Predictions of a model fitted to DFT for real and hypothetical materials (not calculations)

According to ML-HSE, interstitial vanadium in monoclinic Cd3V2O8 (cadmium orthovanadate) in P2_1/c, monoclinic (remark: further charges may be stable) has a transition level above valence band (+1/0) of 3.49 eV.
According to ML-r²SCAN with HSE06 band edges, a Hf(La) center in monoclinic K3La2YSe6 in C2/m, monoclinic (remark: further charges may be stable) has a transition level above valence band (+1/0) of 2.54 eV.
According to ML-HSE, a Cl(O) center in trigonal Ti(CO3)2 (titanium(IV) carbonate) in P-3, trigonal (remark: further charges may be stable) has a transition level above valence band (+1/0) of 3.15 eV.
At the ML-DD-RSH-CAM level, a Va(Se) center in trigonal InGaSe3 in P31c, trigonal (remark: further charges may be stable) shows a transition level above valence band (+1/0) of 1.20 eV.